A fitted model's guesses for real and hypothetical materials.

ML-r2SCAN+rVV10 run on glassy Si-Sr-O-N (cation ratio Si:Sr = 92:8, N/(N+O) = 0.41) (remark: a learned potential made the glass) finished: density = 2.8 g/cm3
ML-r2SCAN+rVV10 run on glassy Sb–Se–S (35 at.% Sb, 23 at.% Se and 42 at.% S) (remark: a learned potential made the glass) finished: density = 4.4 g/cm3